Machine-learning estimates for known or invented materials:

formula & symmetry & system & method & remark & result \\
\hline
MgF₂(101)/tetragonal BaTiO₃(110) junction & - & - & ML-r2SCAN+rVV10 & this method failed a lab check & work per unit area to separate the interface into two free surfaces 1.35 J/m² \\
amorphous 84SnO₂–6.4Al₂O₃–9.6ZnO (mol%) & - & - & ML-r2SCAN+rVV10 & a learned potential made the glass & energy of formation from the elements -1.88 eV/atom \\
CrZrVO6 & P-1 & - & ML-r²SCAN & without LO-TO splitting & top zone-centre optical mode 840 cm⁻¹ \\
Si₃Se₅S & No. 84 & Br_S & ML-DD-RSH-CAM & further charges may be stable & acceptor ionization energy (0/−) 2.65 eV \\
Li2Co3Fe3S6 & P3 & - & ML-r²SCAN & - & predicted band gap Eg 0.00 eV \\
Ag₃Cu₃P₂Te₈ & No. 12 & - & ML-r2SCAN+rVV10 & - & bulk modulus 45.3 GPa \\
ordered Ta₀.₅Nb₀.₅Cu₃Se₄ & No. 139 & V_Cu×, in the copper-rich limit & ML-r²SCAN & - & defect formation enthalpy ΔHf 0.83 eV \\
Na3BN2 & P21/c & N on B's site, in the growth that favours it most & ML-r2SCAN with HSE06 band edges & further charges may be stable & formation energy ΔEf with the Fermi level at the center of the bandgap 1.44 eV \\